Estimated by a model fitted to DFT

ML-predicted HSE06 run on HfO2 [Pca21], Mg on Hf's site next to Na on Hf's site finished: binding energy (Fermi level at mid-gap) = -0.85 eV
ML-estimated r2SCAN run on SiGe, interstitial Ni carrying total charge 0, ordered zinc-blende finished: activation energy for migration = 0.57 eV
ML-predicted HSE06 run on BeO, In atom at an interstitial site carrying total charge +1, wurtzite finished: migration energy = 1.08 eV
ML-predicted HSE06 run on tetragonal GeO2, single Mn interstitial in the first coordination shell of interstitial C finished: fixed-charge binding energy for C_i(+2) + Mn_i(+2) → C_i–Mn_i(+4) = -0.66 eV
ML-estimated HSE06 run on 4H-SiC [P63mc], O_C substitutional defect and one Li atom in an interstitial position side by side finished: defect-pair binding energy for O_C(0) + Li_i(-1) → O_C–Li_i(-1) = 1.39 eV
ML-predicted HSE06 run on crystalline InGaZnO4, with Ga and Zn ordered in rows, Lu(i) in the +3 charge state finished: migration barrier = 1.5 eV
estimated r2SCAN run on θ-Al2O3, W_Al with a neighbouring V_Al in the -2 charge state finished: diffusion barrier = 2.96 eV
ML-predicted r2SCAN run on TaN, Sn substituting Ta and migrating via a Ta vacancy, WC-type finished: diffusion barrier = 3.64 eV
estimated HSE06 run on hafnon (HfSiO4), Be on Hf's site next to Ga on Hf's site finished: defect-pair binding energy for Be_Hf(-2) + Ga_Hf(-1) → Be_Hf–Ga_Hf(-3) = -0.39 eV
ML-predicted HSE06 run on bulk 2H-MoS2, Te_S-H_i pair (remark: shallow levels aren't counted) finished: transition level above valence band (0/-1) = 1.1 eV
ML-predicted HSE06 run on cubic In2O3, Te on O's site next to interstitial F finished: binding energy of the pair in charge state +3 = 1.99 eV
ML-predicted HSE06 run on wurtzite GaN [P63mc], Sb_Ga-V_N pair finished: complex binding energy with E_F at mid-gap = -0.3 eV
estimated HSE06 run on α-quartz SiO2 [P3221], substitutional Nb on the Si site and interstitial Li on neighbouring sites finished: binding energy (positive if they attract) (Nb_Si(0) + Li_i(-1) → Nb_Si–Li_i(-1)) = 1.92 eV
ML-predicted HSE06 run on Cu2O [Pn-3m], Ge at a site normally held by Cu next to B on the Cu sublattice finished: binding energy when E_F lies at mid-gap = 0.02 eV
surrogate HSE06 run on A-type La2O3, nearest-neighbour configuration of the Li-on-La substitution and an interstitial O atom finished: binding energy (positive if they attract) (Fermi level at the conduction band's bottom) = 0.01 eV
ML-estimated HSE06 run on silicon, interstitial N paired with a Na interstitial finished: binding energy (positive if they attract) (N_i(0) + Na_i(+1) → N_i–Na_i(+1)) = 0.6 eV
ML-predicted r2SCAN run on BN [P63/mmc], migration of interstitial Ge, hexagonal, charge -2 finished: long-range migration barrier = 0.65 eV
surrogate HSE06 run on zinc-blende GaAs, one C atom in an interstitial position with Mo occupying one Ga site as its nearest neighbour finished: binding energy associated with Mo_Ga(0) + C_i(0) → Mo_Ga–C_i(0) = 0.98 eV
estimated HSE06 run on wurtzite ZnO, S_O-C_i complex (remark: shallow levels aren't counted) finished: ε(+1/0) above the valence band maximum = 1.85 eV
ML-HSE06 run on baddeleyite (ZrO2), complex of the Hf_Zr substitutional defect and B on the Zr sublattice at nearest-neighbour separation finished: binding energy (attraction positive) for B_Zr(0) + Hf_Zr(0) → B_Zr–Hf_Zr(0) = 0 eV
surrogate r2SCAN run on ZnTe, N_i with charge -3, zinc-blende finished: migration energy = 1.44 eV
ML-estimated HSE06 run on rhombohedral LaAlO3, complex of silicon replacing an aluminum atom and zirconium replacing a lanthanum atom finished: binding energy (positive if they attract) (Si_Al(+1) + Zr_La(0) → Si_Al–Zr_La(+1)) = 0.07 eV
ML-predicted HSE06 run on cubic diamond (C), 1NN complex of a single Li interstitial with the Cl-on-C substitution (remark: shallow levels aren't counted) finished: transition level above valence band (+3/+2) = 0.67 eV
ML-HSE06 run on LiTaO3 [R3c], Na migration by the interstitial mechanism, rhombohedral, charge +1 finished: migration enthalpy = 1.41 eV
ML-r2SCAN run on ZnS [F-43m], +2 state of W on interstitial sites, zinc-blende finished: migration enthalpy = 1.14 eV
ML-predicted HSE06 run on wurtzite AlN, complex of arsenic on the nitrogen site and a missing aluminum atom finished: binding energy (positive if they attract) (As_N(0) + v_Al(-3) → As_N–v_Al(-3)) = 1.55 eV
ML-estimated HSE06 run on orthorhombic Si2N2O, nearest-neighbor pair of a beryllium atom at an interstitial site and a fluorine atom occupying an oxygen site (remark: shallow levels aren't counted) finished: thermodynamic +1/-1 level above the valence band = 4.99 eV
estimated HSE06 run on β-Ga2O3, Zn_Ga-Na_i complex (remark: shallow levels aren't counted) finished: position of the +2/+1 level above the VBM = 0.35 eV
ML-estimated HSE06 run on MgO [Fm-3m], substitutional N on the O sublattice next to Re in place of one Mg atom finished: binding energy (positive if they attract) (Fermi level at the conduction band's bottom) = 0.11 eV
surrogate HSE06 run on HfZrO4 [Pc], boron replacing a hafnium atom next to an extra, interstitial zirconium atom, an ordered alloy (remark: shallow levels aren't counted) finished: ε(+1/-1) above the valence band maximum = 4.5 eV
ML-estimated HSE06 run on rutile SnO2, Li on Sn's site next to interstitial N finished: pair binding energy at total charge +1 = 3.87 eV
ML-estimated HSE06 run on β-Si3N4, In on the Si site next to substitutional Zr on the Si sublattice finished: fixed-charge binding energy (q = -3) = -0.84 eV